Estimates, from a fitted model

For each compound: ML-estimated index of refraction; ML-estimated static dielectric constant; ML-estimated formation energy [eV/atom]
zinc iron aluminum oxide (Zn0.9Fe0.1Al2O4) 1.77, 8.6, -3.0
Zn1.007Te0.8505O0.0945Sb0.049 2.90, 11.5, -0.62
Ag2HgI2.4F1.6 (I-4, No. 82) 2.27, 10.1, -0.75
N2H8Ba2Se3S12 2.16, 8.6, -0.44
Ir2SO5 2.45, 9.3, -0.9
beryllium rhodium oxide (BeRh2O4) 2.61, 10.0, -1.5
Gd2SiO5 (gadolinium oxyorthosilicate) 1.88, 12.8, -3.7
CuH2I2O7 1.93, 8.5, -0.63
Cu2Rb2S3O12 1.62, 6.4, -1.6
MnBrF 1.75, 7.7, -2.1
rubidium copper bromide (RbCuBr3) 1.89, 7.8, -1.1
Mn(NH3)2Cl2 1.65, 5.9, -0.73
Na6NI3 1.95, 9.5, -0.9
TiCaBa2Br2O4 1.94, 14.1, -3.1
VAsH4O3 1.95, 7.3, -1.1
Cs2Mg2S3O12 1.55, 6.1, -2.2
tantalum silver selenide (TaAg3Se4) 2.41, 5.7, -0.45
magnesium tantalum indium nitride (Mg2TaInN4) 2.39, 13.1, -1.0
Cl2H2O7Sr 1.56, 6.1, -0.9
lithium cobalt tungsten oxide (Li2Co2W3O12) 2.14, 14.1, -2.1
rubidium nickel fluoride (Rb2NiF4) 1.45, 5.9, -2.7
Ca3AsBr3OF6 1.61, 8.0, -2.9
europium ytterbium oxide (EuYbO3) (Pnma, No. 62) 2.08, 20.0, -3.6
RbGaBAs2HO9 1.66, 7.0, -1.9
europium sulfide (Eu2S3) 2.77, 15.9, -2.2
VSb2YBr14 2.19, 7.5, -1.0
cadmium mercury iodide (Cd2HgI4) 2.25, 10.3, -0.61
SnSb2H8I6 (Fm-3m, No. 225) 2.31, 8.6, -0.15
SrH2S2 1.84, 7.2, -1.1
CuAu2S4O16 1.72, 5.0, -1.1
Rb2Fe2S3O12 1.62, 7.0, -1.8
MnHBrO 1.84, 8.1, -1.4